These calculated values have been blurred a little, so none is exact

When the Y-on-Hf substitution next to the Sc-on-Hf substitution in monoclinic HfO2 is calculated with approximate HSE06 (remark: the host may rearrange around Sc_Hf–Y_Hf(+2); the host may rearrange around Sc_Hf(+1); the host may rearrange around Y_Hf(+1)), the defect-pair binding energy for Sc_Hf(+1) + Y_Hf(+1) → Sc_Hf–Y_Hf(+2) is 0.98 eV.